tetragonal CuGaSe₂(110) covered by cubic V₃Sn(110) by ML-r²SCAN+rVV10 (remark: this method failed a lab check) -> work of separation 3.38 J m-2